## Ca$_2$Rh$_2$O$_7$ (space group Fd$\bar{3}$m, no. 227), neutral Rh monovacancy (VRh), Rh-rich regime
ML-DFT (r2SCAN) results
change in total magnetic moment: 1.4 μB

## Sr$_3$CuOsO$_6$ (space group C2/c, no. 15), neutral Sr monovacancy (VSr), Sr-rich regime
ML-DFT (r2SCAN) results
change in total magnetic moment: 0.0 μB

## Hf$_2$S$_9$ (space group P$\bar{1}$, no. 2), neutral Hf monovacancy (VHf), Hf-rich regime
ML-r2SCAN+rVV10 results
change in total magnetic moment: 0.2 μB

## CsAu$_3$Si$_2$ (space group P6/mmm, no. 191), neutral Cs monovacancy (VCs), Cs-rich regime
ML-DFT (r2SCAN) results
change in total magnetic moment: 0.0 μB

## LaRhSi (space group P4/nmm), neutral La vacancy, La-rich
ML-DFT (r2SCAN) results
change in total magnetic moment: 0.0 μB

## Mn7FeNi7P8Ru (space group P-62m), neutral Mn vacancy, Mn-rich
ML-DFT (r2SCAN) results
change in total magnetic moment: 2.9 μB

## Ti3Sr (space group Pmmn), neutral Sr vacancy, Sr-rich
ML-DFT (r2SCAN) results
change in total magnetic moment: 0.0 μB

## MnAl3Cr2Co12Sn6 (space group R-3m), neutral Co vacancy, Co-rich
ML-DFT (r2SCAN) results
change in total magnetic moment: -0.8 μB

## CuMg (space group C2/m, no. 12), neutral Mg monovacancy (VMg), Mg-rich regime
ML-DFT (r2SCAN) results
change in total magnetic moment: 0.0 μB

## PbAgAs$_3$O$_9$ (space group P2$_1$2$_1$2$_1$, no. 19), neutral O monovacancy (VO), O-rich regime
ML-DFT (r2SCAN) results
change in total magnetic moment: 0.0 μB

## Sb$_3$AsTe$_6$ (space group P2$_1$/m, no. 11), neutral As monovacancy (VAs), As-rich regime
ML-DFT (r2SCAN) results
change in total magnetic moment: 0.0 μB

## GdBiTi$_2$O$_7$ (space group P2$_1$, no. 4), neutral O monovacancy (VO), O-rich regime
ML-DFT (r2SCAN) results
change in total magnetic moment: 0.0 μB